Estimates for ideal, clean interfaces

Task: estimate the surrogate r2SCAN+rVV10 result for P4/mbm KAlF4 (102) with a P-62m Pt2Ge (11-21) overlayer (remark: this method failed a lab check: work of separation).
Answer: interfacial work of separation 0.31 J/m²

Task: estimate the surrogate r2SCAN+rVV10 result for Fm-3m NbC (100) with a Cmcm CaTi2O4 (001) overlayer.
Answer: interfacial work of separation 1.41 J/m²

Task: estimate the surrogate r2SCAN+rVV10 result for Pn-3m Cu2O (110) with a P-6m2 NbN (10-10) overlayer (remark: this method failed a lab check: work of separation).
Answer: interfacial work of separation 1.39 J/m²

Task: estimate the surrogate r2SCAN+rVV10 result for P-3m1 Ni2In3 (01-11) with a Fm-3m Ir2P (110) overlayer.
Answer: interfacial work of separation 2.65 J/m²